Approximate values from a learned model for materials that may not exist (not simulated directly).

formula, method, remark, result
"a-CaBAlOxNy (Ca:B:Al = 53:44:3, O:N = 56:44)", ML-r2SCAN with HSE06's shift, a learned potential made the glass; this method failed a lab check, predicted optical band gap (Tauc) 4.34 eV
stack with a mixed oxide of tantalum (50%) and zirconium (50%) between amorphous SiO2 and amorphous HfO2, ML-r²SCAN, a learned potential made the glass; this method failed a lab check; the HfO2 is largely crystalline, ΔVT -0.115 V